The numbers that follow are not calculations or measurements: all are machine-learned estimates of what the specified method would give. Some random noise has been added.

Based on ML-r2SCAN, the segregation energy (minimum dopant energy over interface sites minus its energy within the semiconductor) for an extra sulfur atom between lattice sites sitting between the Gd (hcp) film and the Si (100) surface (remark: an idealized interface) is estimated at -6.50 eV.
According to ML-r2SCAN, the segregation energy (minimum dopant energy over interface sites minus its energy within the semiconductor) for one oxygen atom in an interstitial position placed at the Hf5Ge3-on-Si (111) interface (remark: an idealized interface) equals -1.9 eV.
Our ML-HSE06 estimate of the interstitial detachment energy (cost of moving the added interstitial far from the cluster, all species neutral) for the complex formed when the hafnium interstitial joins a vacancy with one Te on neighbouring lattice sites in elemental silicon is 3.0 eV.
For the Sn0.6Zn0.4O1.6/Si (100) heterointerface hosting a substitutional phosphorus atom (remark: an idealized interface; a learned potential made the glass), the interface segregation energy (referenced to the dopant inside the semiconductor, negative if the best interface site attracts it) at the ML-r2SCAN level of theory is -1.46 eV.
For LiNbO3 (11-20) covered first with sulfur at a coverage of 1/4 ML and then with Rh (001) (remark: not checked against measurements), the ML-r2SCAN relaxed adhesion energy (work per area to split the interface, minimized over which surface keeps the impurity) is about 0.0 J m⁻².
Q: What is the ML-HSE06 overall binding energy for a dopant-vacancy complex of composition Sn2GaV in α-Ge (remark: all defects neutral)? A: 2.0 eV.
Using ML-r2SCAN, we find that the best-site segregation energy for substitutional aluminum on the Ge site sitting between the CaSi (CrB type) film and the Ge (100) surface (remark: an idealized interface) is about -0.61 eV.
The relaxed work of separation (cost per unit area of detaching the film, with the impurity on the more favourable face) that ML-r2SCAN assigns to the Os (0001)/C54-structured TiSi2 (010) junction incorporating 6.2 fluorine atoms per square nanometre (remark: not checked against measurements) is about 1.87 J m⁻².
In the case of a substitutional bismuth atom in the interfacial region of Pd2Ge (Fe2P type)/Ge (111) (remark: an idealized interface), the interface segregation energy (referenced to the dopant inside the semiconductor, negative if the best interface site attracts it) from ML-r2SCAN is about -1.53 eV.
The short answer is that the ML-HSE06 complex binding energy (neutral defects, positive means attraction) for a P dopant on an As site complexed with a Sb dopant on an Al site (PAs–SbAl) in AlAs is 0.3 eV.
The ML-r2SCAN value of the segregation energy (dopant energy at the best interface site minus that inside the semiconductor) for phosphorus on a host lattice site at the interface between LaGe (relaxed from COD 7222537) and SiGe (110) (remark: an idealized interface) is -1.2 eV.
Based on ML-r²SCAN+rVV10, the relaxed separation work (lower of the values for leaving the impurity on the film or on the substrate) for an overlayer of Ag (111) on LaOBr (001) with 1/4 ML of chlorine at the buried interface (remark: this method failed a lab check: a work of adhesion's change between two substrates) is estimated at 0.3 J m⁻².
In ML-HSE06, the capture energy (drop in energy on adding one neutral interstitial to the neutral cluster) associated with the vacancy-dopant cluster PV in diamond-cubic Ge (Fd3̄m, #227) with interstitial titanium attached is 3.52 eV.
